About these data: all values are estimated by a machine-learned model of the named method and are neither calculated nor measured. Some random noise has been added.

For a system consisting of one Au atom in an interstitial position bound to a monovacancy with two Te substituted in its first shell in α-Ge, the estimated HSE06 incremental binding energy (separate cluster and interstitial minus the combined complex, all neutral) is about 3.2 eV.
Estimated r2SCAN+rVV10 predicts the relaxed film-substrate work of separation for Sr-terminated SrVO$_{3}$(001) covered first with 6.9e14 H atoms per square centimetre and then with Ga(010) (remark: this method has passed no lab check, and failed one on pairs that react) to be about 0.6 J/m^2.
For the interface segregation energy (referenced to the dopant inside the semiconductor, negative if the best interface site attracts it) of the Ni interstitial at the Ge(110) face beneath a layer of NbGe$_{2}$ (CrSi2 type) (remark: an idealized interface), estimated r²SCAN yields about -1.9 eV.
For a system consisting of one Zn atom in place of a host Ge atom sitting between the Fe film and the Ge(110) surface (remark: an idealized interface), the estimated r²SCAN dopant segregation energy (best interface site relative to the semiconductor interior, negative if the interface is preferred) is -0.9 eV.
The interface segregation energy for the Y (hcp)/Si(001) interface with a single Zr interstitial (remark: an idealized interface), according to estimated r²SCAN, is about -2.3 eV.
In this work, the relaxed work of separation for the Os(0001)-on-Nb$_{2}$O$_{5}$(110) interface carrying F impurities at 1.1e15 cm⁻² (remark: this method failed a lab check: a work of adhesion's change between two substrates) at the estimated r2SCAN+rVV10 level is 1.4 J/m^2.
The estimated HSE06 number for the interstitial-to-cluster binding energy of interstitial Au added to a cluster of three Zn substituted next to a vacancy in diamond cubic silicon (Fd-3m, #227) (remark: all defects neutral) is 4.2 eV.
For reference, the estimated r2SCAN+rVV10 work of separation (relaxed, with the impurity staying on whichever surface gives the lower energy) for a layer of TiN(001) on a substrate of AlF$_{3}$(01$\bar{1}$2) with S at a coverage of 0.20 ML sandwiched between them (remark: this method failed a lab check: a work of adhesion's change between two substrates) is about 0.7 J/m^2.
Property: work of adhesion (energy per area to part the interface into relaxed surfaces, leaving the impurity where the energy is lower); system: Pt(111) deposited over B at a dose of 7.6e14 cm^-2 on β-gallia-structured Ga$_{2}$O$_{3}$(100) (remark: this method failed a lab check: a work of adhesion's change between two substrates); estimated r2SCAN+rVV10 value: about 1.37 J/m^2.
For reference, the estimated HSE06 binding energy E_b (neutral pair from neutral constituents, positive if bound) for C on As's site next to interstitial Al in cubic BAs (F-43m) is about 2.11 eV.
The entry for a vanadium atom occupying a Sn lattice site neighboring a Sb atom occupying an O lattice site in α-tin(II) oxide records the estimated HSE06 binding energy of the complex (neutral pair from neutral constituents, positive means attraction) as about 0.78 eV.
The estimated HSE06 pairing energy for neutral pair from neutral constituents (positive means attraction) for Ag on Y's site next to Si on O's site in cubic Y2O3 (Ia-3) is 4.2 eV.
We report the estimated HSE06 binding energy (positive if they attract) (between neutral defects) for a pair made of a N substitutional on O and Mo at an interstitial site in copper oxide (Cu$_2$O) (Pn$\bar{3}$m) as about 2.1 eV.
For the binding energy (positive if bound) for neutral pair from neutral constituents of strontium incorporated on the germanium sublattice neighboring oxygen incorporated on the silicon sublattice in zinc-blende Si0.5Ge0.5 (atomically ordered alloy), estimated HSE06 yields 3.9 eV.
The estimated r²SCAN result for the interfacial segregation energy of Ni at an interstitial site where Pb meets Si(001) (remark: an idealized interface) is about -1.22 eV.
Note on C substituting for Si at the interface that Si(001) forms with NbCrN (relaxed from COD 1528599) (remark: an idealized interface): minimum segregation energy (interface minus semiconductor interior, at the most favourable site) with estimated r²SCAN is -0.6 eV.
